ML-r2SCAN with HSE06 band edges gives N on O's site in Y2O3 [C2/m] (in the growth that favours it most) (remark: further charges may be stable) a formation energy with Fermi level in mid gap of 1.10 eV.
ML-DFT (r2SCAN) predicts that Zr in Ti at 850 K has a free energy of segregation to grain boundaries of -0.16 eV.